Properties predicted by machine learning (not first-principles results):

Calculations on the Fe(110)–Al-terminated 211 MAX-structured Ti2AlC(0001) interface with ML-r2SCAN+rVV10 (remark: this method failed a lab check) yield a work of separation of 3.87 J/m².
Calculations on monoclinic Ca4Co2Sr9O14 (space group C2/m) with ML-r²SCAN yield an electronic permittivity of 3.95.
Calculations on orthorhombic AlNi2ScC (space group Cmcm) with ML-r²SCAN yield an energy of formation of -0.47 eV per atom.
With ML-HSE06 + SOC, we obtain for the InAs/Al0.5In0.5Sb heterojunction, strained to GaSb (001) (remark: this method failed a lab check) a hole barrier from the first layer into the second of -0.55 eV.
With ML-r²SCAN, we obtain for SnZnSi2P4 (space group I-4) (remark: without LO-TO splitting) a top optical phonon of 485 cm⁻¹.
With ML-r2SCAN+rVV10, we obtain for a TiSe2 contact to InSe monolayer a unrelaxed work of separation of 0.24 J/m².
With ML-r2SCAN+rVV10, we obtain for triclinic Bi3In2AlSr6Ba3P6 (space group P-1) an energy of formation of -1.11 eV per atom.
With ML-HSE, we obtain for Nb2Cd6SbO11 (space group Fm-3m) a predicted band gap of 0.00 eV.
With ML-r2SCAN+rVV10, we obtain for Fd-3m LaNi2(100) grown on P3221 SiO2(01-11), coincidence cell 3 (remark: this method failed a lab check) a work of separation of 2.49 J/m².
With ML-r2SCAN+rVV10, we obtain for P63/mmc MoTe2(0001) grown on Fm-3m Au(110) (remark: this method failed a lab check) a work of separation of 0.96 J/m².
Calculations on orthorhombic Y5Mo2Na2 (space group Pmm2) with ML-r²SCAN yield a shear modulus of 15.0 GPa.
Calculations on orthorhombic Al3Ti2La5 (space group Cmcm) with ML-r²SCAN yield a plasma frequency of 1.62 eV.
With ML-HSE06+D3, we obtain for rhombohedral SrCs2Se2 (space group R-3m) a predicted band gap of 2.71 eV.
With ML-r2SCAN+rVV10 with HSE06 band edges, we obtain for the Pnma BaI2(001)/Pnma SrV2O6(100) heterointerface a valence offset (film less substrate) of 3.64 eV.
With ML-r²SCAN, we obtain for tetragonal Ni5FeGe2 (space group I41/amd) a predicted band gap of 0.00 eV.
Calculations on monoclinic SnHfSe4 (space group P2/c) with ML-r2SCAN+rVV10 yield an energy of formation of -0.93 eV per atom.